At the ML-r2SCAN+rVV10 level, GaGeAs in Imm2 shows a vibrational free energy at 1000 K of -379 meV per atom.

According to ML-r2SCAN+U, MnP$_{2}$O$_{6}$ in C2/c has a T$_{ord}$ (mean field) of 12.6 K.